Surrogate-model predictions for real and hypothetical materials

| crystal | symmetry | case | functional | E<sub>vac</sub> − E<sub>F</sub> [eV] |
|---|---|---|---|---|
| Ti6TaRu7 | R-3 | (11-20) surface | ML-DFT-r2SCAN | 4.00 |